Values estimated by a neural network

[ML-r2SCAN+rVV10] tetragonal MgF₂ (110)/orthorhombic SnS (100) stack (remark: this method failed a lab check): ideal work of separation = 0.2 J/m2
[ML-r2SCAN+rVV10] γ′-Cu₃Al (100)/tetragonal InGaP₂ (112) [zincblende (110)] stack (remark: this method failed a lab check): ideal work of separation = 1.6 J/m2
[ML-r²SCAN] BiCr₂Al(BO₃)₄ (space group #5), evaluated at temperature T = 300 K: k_L (no isotope scattering) = 10 W m-1 K-1
[ML-r2SCAN+rVV10 with HSE06 band edges] CuAu (101) in contact with scheelite-type BaWO₄ (101): n-type barrier height = 3.1 eV